{"compound": "Zr4Fe2CoIr", "space_group": "P-3m1", "method": "ML-r²SCAN", "B/G ratio": 2.4}
{"compound": "Sc3Hf2Fe2", "space_group": "C2/m", "method": "ML-r²SCAN", "B/G ratio": 2.2}
{"compound": "LaCo2Al2", "space_group": "P4/mmm", "method": "ML-r²SCAN", "B/G ratio": 1.6}
{"compound": "CdZn2AsN", "space_group": "Cmcm", "method": "ML-r²SCAN", "B/G ratio": 2.5}
{"compound": "PuMnAs3", "space_group": "P-1", "method": "ML-r²SCAN", "B/G ratio": 1.8}
{"compound": "Mg6PdZn", "space_group": "P-421m", "method": "ML-r²SCAN", "B/G ratio": 2.0}
{"compound": "LaNiPdGa2", "space_group": "P1", "method": "ML-r²SCAN", "B/G ratio": 3.9}
{"compound": "Mg4In5Ga5Ag2", "space_group": "Cm", "method": "ML-r²SCAN", "B/G ratio": 3.6}